Ca3Cu3SnTeO4 (space group P-3m1, trigonal), Te diffusing interstitially, path: the easiest by ML-r2SCAN+rVV10 on a learned potential's paths -> migration barrier 0.47 eV
HgZn3Se4 (space group Pmn2_1, orthorhombic), Li incorporated on the Hg sublattice by ML-HSE06 (remark: further charges may be stable) -> trap level E_t − E_v (0/-) 0.04 eV
non-crystalline W0.5Zn0.29Ca0.13Sn0.08Ox by ML-r2SCAN+rVV10 (remark: a learned potential made the glass) -> elastic modulus 52.6 GPa
KLuO2 (space group Pbcm, orthorhombic) by ML-r2SCAN (remark: without LO-TO splitting) -> highest Γ-point phonon frequency 543 cm-1
La4Mn12Rh3SbAs48 (space group R-3) by ML-r2SCAN -> formation energy per atom -0.40 eV/atom
GaCu2TeSe2 (space group P6_3/mmc, hexagonal) by ML-r2SCAN -> bulk modulus B 59 GPa
Hg0.3125Zn0.6875S0.1875Se0.8125/In0.4375Ga0.5625As0.9375Sb0.0625 on a (001) GaAs substrate by ML-HSE06 + spin-orbit coupling (remark: this method failed a lab check) -> VBO (first layer relative to the second layer) -0.83 eV
rhombohedral MgAl2Se4 (0001) on a rhombohedral Al4C3 (0001) substrate by ML-r2SCAN+rVV10 with HSE06 band edges -> VBO (film relative to the substrate) -0.83 eV
Mg5MnS6 (space group P-3m1, trigonal) by ML-r2SCAN -> shear modulus 55 GPa
Hg2ZnTe3 (space group Cc, monoclinic) by ML-r2SCAN+rVV10 -> electron band mass 0.050 mₑ
La2NbPt9 (space group P4/mmm, tetragonal) by ML-r2SCAN -> predicted energy gap 0.00 eV
V5Te8 (space group F-43m, cubic) by ML-r2SCAN -> shear modulus 26.5 GPa